Estimated by a model fitted to DFT

crystal, case, functional, migration barrier [eV]
rutile GeO2, "interstitial W (W_i) diffusion, doubly positive", ML-estimated HSE06, 2.07
4H-SiC, "vacancy-mediated Ru diffusion on the Si sublattice, net charge 0", ML-estimated r2SCAN, 4.72
monoclinic ZrO2, "interstitial Se (Se_i) diffusion, doubly positive", estimated r2SCAN, 2.62
wurtzite GaN, "interstitial Au (Au_i) diffusion, singly negative", ML-HSE06, 0.94